Predictions of a model fitted to DFT (not first-principles results).

With ML-r2SCAN, we obtain for the (001) surface plane of UPdGa₂ in No. 63 a work function of 4.0 eV.
Calculations on the (112̄1) surface plane of Sc in No. 194 with ML-r2SCAN yield a work function of 3.2 eV.